Surrogate-model predictions

crystal  functional  remark  work of separation [J/m²]
silver bromide (111) (Fm-3m)/cadmium sulfide (111)A (F-43m) junction  surrogate r²SCAN+rVV10  -  0.86
LaGa$_2$ (0001) (P6/mmm)/trichromium silicide (111) (Pm-3n) junction  surrogate r²SCAN+rVV10  -  3.79
TmTl (110) (Pm-3m)/aluminum diboride (0001) (P6/mmm) junction  surrogate r²SCAN+rVV10  -  2.79
lutetium monosulfide (100) (Fm-3m)/AgScSe$_2$ (10-14) (P-3m1) junction  surrogate r²SCAN+rVV10  this method failed a lab check: work of separation  1.35
LuRh$_2$ (110) (Fd-3m)/Pd$_{16}$S$_7$ (110) (I-43m) junction  surrogate r²SCAN+rVV10  -  3.61
Pm-3m LaPd3(100) on Pnma Ir2Si(001)  surrogate r²SCAN+rVV10  -  3.32
Sc$_3$InN (110) (Pm-3m)/LaPt$_2$ (110) (Fd-3m) junction  surrogate r²SCAN+rVV10  -  2.91
CaMg$_2$As$_2$ (0001) (P-3m1)/scandium(III) sulfide (001) (Fddd) junction  surrogate r²SCAN+rVV10  -  0.76
P6222 NbSi2(10-10) on P63/mmc Ru2B3(10-12)  surrogate r²SCAN+rVV10  -  4.09
Fm-3m Ag(111) on Pmc21 ScAlN2(100) [wurtzite (11-20)]  surrogate r²SCAN+rVV10  this method failed a lab check: work of separation  1.21
ferric oxide (10-11) (R-3c)/Sr$_4$As$_2$O (001) (I4/mmm) junction  surrogate r²SCAN+rVV10  -  1.69
Pnma Ca2Sn(100) on P63mc AlN(10-10)  surrogate r²SCAN+rVV10  -  1.65